Ge2TeCl2 in R-3m by ML-r2SCAN+rVV10 -> enthalpy of formation -0.49 eV per atom
calcium thulium sulfide CaTmS<sub>2</sub> in Fd-3m by ML-r2SCAN meta-GGA -> enthalpy of formation -2.36 eV per atom
Y4PtSe2 in Cmcm by ML-r2SCAN meta-GGA -> enthalpy of formation -1.60 eV per atom
C2H8Li2N10O3 in P-1 by ML-r2SCAN+rVV10 -> enthalpy of formation -0.43 eV per atom